Crystal; Space group; Functional; Absolute value of the spin polarization at E_F [%]
Ru2Mg4Ge; P4/mmm, no. 123; ML-DFT-r2SCAN; 3.0
Sr6Co2B; P-62m; ML-DFT-r2SCAN; 0.6